Calculated results with some random noise added

HfZrO4 (space group Pc), La_Hf-Sr_Hf pair, an ordered alloy; approximate HSE06; binding energy when E_F lies at the conduction band's bottom: -0.42 eV
4H-SiC (space group P63mc), As on Si's site next to vanadium (V, which isn't a vacancy) on Si's site; approximate HSE06; Eb (EF at midgap, isolated defects minus complex): 0.32 eV
HfSiO4 (space group I41/amd), complex of Al substituting for Si and N substituting for O; approximate HSE06; binding energy of the -2 complex: -0.66 eV
diamond cubic Si (space group Fd-3m), In at a site normally held by Si as a nearest neighbour of the Pt-on-Si substitution; approximate HSE06; binding energy of the pair in charge state -1: 0.77 eV
monoclinic HfO2, Al on Hf's site next to Ca on Hf's site; approximate HSE06 (remark: the host may rearrange around Al_Hf–Ca_Hf(-1); the host may rearrange around Ca_Hf(0)); binding energy (attraction positive) for Al_Hf(-1) + Ca_Hf(0) → Al_Hf–Ca_Hf(-1): 1.59 eV
bixbyite In2O3, N on O's site next to a vacancy of O; approximate HSE06 (remark: the host may rearrange around N_O–v_O(+4)); pair binding energy (N_O(+2) + v_O(+2) → N_O–v_O(+4)): -0.67 eV
wurtzite GaN, complex of a Cd_Ga substitution and Mn at a Ga site; approximate HSE06; pair binding energy for a Fermi level at mid-gap: 0.41 eV
zinc-blende SiGe (space group F-43m), complex of Sb at a Si site and an O_i interstitial, an ordered alloy; approximate HSE06; binding energy in the neutral charge state: 0.27 eV
InGaZnO4 (space group P2/m), nearest-neighbour configuration of the Al-on-Zn substitution and one N atom in place of a host O atom, an ordered alloy; approximate HSE06; binding energy for all-neutral constituents: 1.6 eV
rutile SnO2 (space group P42/mnm), H interstitial and the In-on-Sn substitution side by side; approximate HSE06; binding energy when E_F lies at the conduction band's bottom: 0.88 eV
MgO (space group Fm-3m), B_Mg-F_O complex; approximate HSE06 (remark: B_Mg–F_O can rearrange into a lower defect; some electrons of B_Mg(-2) may be the host's own); defect-pair binding energy for B_Mg(-2) + F_O(+1) → B_Mg–F_O(-1): 1.9 eV
zinc-blende GaAs (space group F-43m), Zn substituting for Ga in the first coordination shell of an interstitial Li atom; approximate HSE06; E_B (neutral): 1.48 eV